Within ML-r2SCAN, the (0 1 0) face of Rb2Hg3Te4 (rubidium mercury telluride) in No. 72 (from the bulk band edges) is found to have an ionization potential (IP) of 4.90 eV.
Al (111) bonded to N-ended ε-Fe2N-type Ta2N (11−21) was studied in ML-r2SCAN+rVV10 (remark: this method failed a lab check), where its ideal work of separation equals 2.20 J/m².